Compound  Symmetry  System  Functional  Remark  Result
Ni4CuGa3  R3  -  ML-r2SCAN meta-GGA  -  predicted bandgap 0.00 eV
CuPdPt2O6  Cmmm  -  ML-HSE06 hybrid DFT  -  predicted bandgap 1.93 eV
NaCl-type indium(II) telluride  -  neutral vacant Te site (Va_Te), tellurium chemical potential at its upper limit  ML-r2SCAN+rVV10  -  energy of formation 1.39 eV
orthorhombic Ba3P4 (110)/D03 LaMg3 (110) interface  -  -  ML-r2SCAN+rVV10  this method failed a lab check  ideal work of separation 1.22 J/m2
Y3Fe2Zn9  Immm  (100) surface  ML-r2SCAN meta-GGA  -  E_vac − EF 3.95 eV
junction between InAs and InxAl1−xP (x = 0.9375) grown on GaP(001)  -  -  ML-HSE06+SOC  this method failed a lab check  valence-band edge of InAs above that of In0.9375Al0.0625P 0.71 eV
a-Si–Sb–Te (21 at.% Si, 35 at.% Sb and 44 at.% Te)  -  -  ML-r2SCAN+rVV10  a learned potential made the glass  E-modulus 22.9 GPa
CaLaMgFeO6  Pc  -  ML-HSE06 hybrid DFT  -  predicted bandgap 2.56 eV
BaHgSe2  Pmc21  Li on Hg's site  ML-r2SCAN+rVV10 with HSE06 band edges  further charges may be stable  (0/−1) CTL above the VBM 0.28 eV
Y6Te4PtPb6I10Br4  P2_1  -  ML-r2SCAN+rVV10  -  electron band mass 0.85 m0
AgBeAlTe3  C2221  interstitial K  an ML model of the study of a defect (r2SCAN+rVV10, against HSE06's band edges)  further charges may be stable  E_f(defect) at EF = (EV + EC)/2 for the most favorable chemical potentials 2.92 eV
Ba7Ta3O15  P1  (13-4) surface  ML-r2SCAN meta-GGA  -  γ_surf 0.69 J/m2